A fitted model's guesses for possibly hypothetical materials (not simulated directly)

* amorphous Co69Zr16Hf15: ML-r²SCAN (remark: a learned potential made the glass) formation energy -0.08 eV/atom
* amorphous Ge3S82Se15: ML-r2SCAN+rVV10 (remark: a learned potential made the glass) formation energy 0.06 eV/atom
* a-Hf$_{0.68}$Lu$_{0.18}$La$_{0.14}$O$_{0.74}$N$_{0.74}$: ML-r2SCAN+rVV10 (remark: a learned potential made the glass) formation energy -2.71 eV/atom
* a-Si$_{0.63}$La$_{0.23}$Hf$_{0.14}$O$_{1.32}$N$_{0.37}$: ML-r2SCAN+rVV10 (remark: a learned potential made the glass) formation energy -2.82 eV/atom
* a-Ta$_{40}$Ge$_{38}$B$_{22}$: ML-r²SCAN (remark: a learned potential made the glass) formation energy -0.05 eV/atom
* a-TiO$_{2}$-ZrO$_{2}$-Bi$_{2}$O$_{3}$ (35.1 mol% ZrO$_{2}$ and 17 mol% Bi$_{2}$O$_{3}$, balance TiO$_{2}$): ML-r2SCAN+rVV10 (remark: a learned potential made the glass) formation energy -2.93 eV/atom
* amorphous Y23In9Te68: ML-r2SCAN+rVV10 (remark: a learned potential made the glass) formation energy -0.68 eV/atom
* a-WO$_{3}$-In$_{2}$O$_{3}$-GeO$_{2}$-SnO$_{2}$ (26.1 mol% GeO$_{2}$, 26.1 mol% SnO$_{2}$ and 13.6 mol% In$_{2}$O$_{3}$, balance WO$_{3}$): ML-r2SCAN+rVV10 (remark: a learned potential made the glass) formation energy -1.92 eV/atom
* amorphous Fe45Nb26Ta13Si16: ML-r²SCAN (remark: a learned potential made the glass) formation energy -0.04 eV/atom
* a-Zr$_{0.68}$Mg$_{0.2}$Sr$_{0.12}$O$_{1.53}$N$_{0.1}$: ML-r2SCAN+rVV10 (remark: a learned potential made the glass) formation energy -3.38 eV/atom
* amorphous Sn36In32Si32 oxide: ML-r2SCAN+rVV10 (remark: a learned potential made the glass) formation energy -2.13 eV/atom
* amorphous B50Zn30Hf15Ga5 oxide: ML-r2SCAN+rVV10 (remark: a learned potential made the glass) formation energy -2.49 eV/atom
* amorphous In36Ga23Sn22Na19 oxide: ML-r2SCAN+rVV10 (remark: a learned potential made the glass) formation energy -1.86 eV/atom
* amorphous P59B28W13: ML-r²SCAN (remark: a learned potential made the glass) formation energy -0.08 eV/atom
* amorphous H63B37 oxynitride with 81% N: ML-r2SCAN+rVV10 (remark: a learned potential made the glass) formation energy -1.11 eV/atom
* a-Te$_{40}$Sb$_{39}$Se$_{21}$: ML-r2SCAN+rVV10 (remark: a learned potential made the glass) formation energy -0.04 eV/atom
* W$_{0.7}$Ga$_{0.3}$ metallic glass (2.494 g/cm3): ML-r2SCAN+rVV10 (remark: a learned potential made the glass) formation energy 0.49 eV/atom
* Fe$_{86}$Zr$_{6}$Si$_{5}$Ga$_{3}$ metallic glass: ML-r²SCAN (remark: a learned potential made the glass) formation energy 0.04 eV/atom
* a-SnO$_{2}$-ZnO-HfO$_{2}$ (22 mol% ZnO and 11 mol% HfO$_{2}$, balance SnO$_{2}$): ML-r2SCAN+rVV10 (remark: a learned potential made the glass) formation energy -1.95 eV/atom
* amorphous Ge23Se62Ta15: ML-r2SCAN+rVV10 (remark: a learned potential made the glass) formation energy -0.42 eV/atom
* a-Al$_{2}$O$_{3}$-Sc$_{2}$O$_{3}$-GeO$_{2}$ (40 mol% Sc$_{2}$O$_{3}$ and 9.5 mol% GeO$_{2}$, balance Al$_{2}$O$_{3}$): ML-r2SCAN+rVV10 (remark: a learned potential made the glass) formation energy -3.38 eV/atom
* a-In$_{2}$O$_{3}$-Li$_{2}$O-SnO$_{2}$ (27.3 mol% In$_{2}$O$_{3}$ and 24.2 mol% Li$_{2}$O, balance SnO$_{2}$): ML-r2SCAN+rVV10 (remark: a learned potential made the glass) formation energy -1.88 eV/atom
* a-SnO$_{2}$-ZnO-Ga$_{2}$O$_{3}$ (39.1 mol% ZnO and 18.3 mol% Ga$_{2}$O$_{3}$, balance SnO$_{2}$): ML-r2SCAN+rVV10 (remark: a learned potential made the glass) formation energy -1.78 eV/atom
* amorphous Si73C27 oxide: ML-r2SCAN+rVV10 (remark: a learned potential made the glass) formation energy -2.80 eV/atom